1. glassy B₁₅.₅Al₁₄.₃Sc₈.₃Zr₁.₆O₆₀.₃: ML-r²SCAN+rVV10 (remark: a learned potential made the glass) Young's modulus of elasticity 101 GPa
2. BaLa₂ZrSe₆ in P3̄1m: ML-r2SCAN formation energy per atom -2.05 eV per atom